ML-r2SCAN+rVV10 predicts that amorphous gallium-arsenic-sulfur (13 at.% Ga, 23 at.% As and 64 at.% S) (remark: a learned potential made the glass) has a ΔEf of -0.23 eV atom⁻¹.
ML-r2SCAN+rVV10 predicts that amorphous Hf82Mg18 oxide (remark: a learned potential made the glass) has a ΔEf of -3.63 eV atom⁻¹.
ML-r2SCAN+rVV10 predicts that amorphous Si-B-Al-Ge-O (cation ratio Si:B:Al:Ge = 51:28:16:5) (remark: a learned potential made the glass) has a ΔEf of -2.80 eV atom⁻¹.
ML-r2SCAN+rVV10 gives amorphous Ta-Mg-O (cation ratio Ta:Mg = 66:34) (remark: a learned potential made the glass) a ΔEf of -3.04 eV atom⁻¹.
ML-r2SCAN+rVV10 gives amorphous silver-germanium-tellurium (17 at.% Ag, 70 at.% Ge and 13 at.% Te) (remark: a learned potential made the glass) a ΔEf of 0.19 eV atom⁻¹.
ML-r2SCAN+rVV10 gives amorphous Te37.1Hf3.7O14.8N44.4 (remark: a learned potential made the glass) a ΔEf of -0.34 eV atom⁻¹.
ML-r2SCAN+rVV10 predicts that amorphous yttrium-tantalum-hydrogen (25 at.% Y, 18 at.% Ta and 57 at.% H, 2.020 g/cm3) (remark: a learned potential made the glass) has a ΔEf of -0.49 eV atom⁻¹.
ML-r2SCAN+rVV10 gives amorphous Zn-Ga-Y-O (cation ratio Zn:Ga:Y = 72:19:9) (remark: a learned potential made the glass) a ΔEf of -1.87 eV atom⁻¹.
ML-r2SCAN+rVV10 gives amorphous Si34.2B3.8O37.8N24.2 (remark: a learned potential made the glass) a ΔEf of -2.08 eV atom⁻¹.
ML-r2SCAN+rVV10 gives amorphous Al-Ge-Zr-O (cation ratio Al:Ge:Zr = 50:42:8) (remark: a learned potential made the glass) a ΔEf of -2.57 eV atom⁻¹.
ML-r2SCAN+rVV10 gives amorphous Sb10Se45Te45 (remark: a learned potential made the glass) a ΔEf of 0.05 eV atom⁻¹.
ML-r2SCAN+rVV10 predicts that amorphous ITZO (Zn:In:Sn = 48:28:24) (remark: a learned potential made the glass) has a ΔEf of -1.68 eV atom⁻¹.